Estimates, from a fitted model

Columns: ML-estimated mean atomic volume [Å³]; ML-estimated Debye temperature Θ_D [K]
In1 Ir1 (space group Pm-3m) = 16.36 230
NaRh2 = 16.43 310
Ag1 Dy1 S2 = 22.5 220
Li0.8Se1.2Sb = 24.4 210
Hg3 Se3 Tl1 = 27.4 110
Al5 Ca1 = 20.6 400
Bi2 O5 S1 = 14.87 250
C12H20I8N2Be3O2 = 15.88 180
C2 Ge1 I1 N6 Rb5 S1 = 24.2 180
Ga3 H12 N2 Tl1 (space group P21/c) = 12.43 220
Eu1 Pt5 = 18.16 250
In2 Na3 O12 P3 = 11.95 490
NaAg8H3CoC5O2 = 14.46 230
BiFe = 20.6 200
Cl2 Ga6 H8 O4 Zn1 (space group P212121) = 14.51 260
Sr3.8Mn0.2OBr6 = 28.8 190